Machine-learning estimates for possibly hypothetical materials:

With ML-r2SCAN+rVV10 with HSE06 band edges, we obtain for 1L-HfSe<sub>2</sub> supported on Bi(01-12) (remark: this method failed a lab check) an electron injection barrier of 0.22 eV.
Calculations on CsBe2PH2 [Cmcm] with ML-r2SCAN yield an enthalpy of formation of -0.44 eV atom⁻¹.
With an ML model of a learned potential, we obtain for Al<sub>0.63</sub>Si<sub>0.33</sub>Y<sub>0.04</sub>O<sub>1.665</sub> glass a density ρ of 2.76 g/cm^3.
Calculations on the hexagonal W<sub>5</sub>Si<sub>3</sub>O(11-22) surface [#193] with ML-r2SCAN yield a work function φ of 4.55 eV.
Calculations on the interface of GaAs with In<sub>0.0625</sub>Al<sub>0.6875</sub>Ga<sub>0.25</sub>N on GaN(10−10) with ML-HSE06 + SOC (remark: this method failed a lab check) yield a valence band discontinuity ΔE<sub>v</sub> (positive if higher in GaAs) of 1.34 eV.
Calculations on Cu₂ZnGeS₄(001) with a La₂Zr₂O₇(110) overlayer with ML-r2SCAN+rVV10 with HSE06 band edges yield a valence band discontinuity ΔE<sub>v</sub> (positive if higher in La<sub>2</sub>Zr<sub>2</sub>O<sub>7</sub>) of -2.37 eV.
Calculations on monoclinic Ca<sub>3</sub>La<sub>3</sub>MnCo<sub>2</sub>Sb<sub>3</sub>O<sub>18</sub> [#15] with ML-r2SCAN+U (remark: without LO-TO splitting) yield a maximum zone-center phonon frequency (no LO-TO splitting) of 708 cm-1.
Calculations on YMn₇Co₇B₈ [C2] with ML-r2SCAN yield an ω<sub>p</sub> of 1.77 eV.